# Neural-network predictions for known or invented materials (not simulated directly)

At the ML-r²SCAN level, OsCo3Nb9C2 in Cmcm shows a predicted band gap of 0.00 eV.
At the ML-r2SCAN+rVV10 with HSE06 band edges level, PtSn(10-11) [P63/mmc]/YNiBi(110) [F-43m] (remark: this method failed a lab check) shows an n-type Schottky barrier of 0.20 eV.
According to ML-r²SCAN, a neutral missing oxygen atom in Rb3InO6H6 in R-3c (O-rich) has an E_f of 3.59 eV.
At the ML-r2SCAN+rVV10 level, a film of PtCoO2(11-20) [R-3m] on ZnSe(110) [F-43m] (remark: this method failed a lab check) shows a work per unit area to separate the interface into two free surfaces of 1.01 J m-2.
According to ML-HSE06 with spin–orbit coupling, the GaAsP (P fraction 0.0625)/GaAsP (P fraction 0.25) interface (substrate: Al0.125Ga0.875P(110)) (remark: this method failed a lab check) has a valence-band edge of the first layer above that of the second layer of 0.13 eV.
According to ML-GGA-PBEsol, the (1 1 0) surface plane of Sn2Ni in Fm-3m has a work function φ of 4.48 eV.
According to ML-r2SCAN with HSE06 band edges, CdSe(10-10) covered by ZrRuSi (remark: this method failed a lab check) has an n-type Schottky barrier of -0.16 eV.
At the ML-r2SCAN+rVV10 level, the (011) surface of Ac2MgHfTe6 in P21/c shows a valence band maximum below the vacuum level of 4.95 eV.
At the ML-r2SCAN+rVV10 level, the (1 1 0) surface plane of TiCa2O4 in P42/mbc shows a surface formation energy of 1.09 J m-2.
According to ML-r²SCAN, TaTi2RuC4 in P4/mmm has a modulus of rigidity of 196 GPa.
According to an ML model of the study of adsorption in HSE06 (starting from r2SCAN's structures), the (1 3 0) surface plane of GaMo4C2 in Cmcm has a DFT-HSE06 adsorption energy of atomic chlorine of -1.75 eV.
According to ML-r2SCANh, MoP4O13 in P212121 (remark: without LO-TO splitting) has a highest-frequency Γ mode without LO–TO splitting of 1387 cm⁻¹.
At the ML-HSE level, Ni4La2Si3As in P-4m2 shows a predicted band gap of 0.00 eV.
According to ML-r2SCAN+D4, CdHo4S2 in Cmcm has a modulus of rigidity of 38.5 GPa.
According to ML-HSE, CrTiB4 in P4/nmm has a predicted band gap of 0.00 eV.
According to ML-r2SCAN+rVV10, the interface between Ti(0001) and Al-ended 211 MAX-type Nb2AlC(0001) (remark: this method failed a lab check) has a reversible work per unit area to separate the interface into two free surfaces of 4.11 J m-2.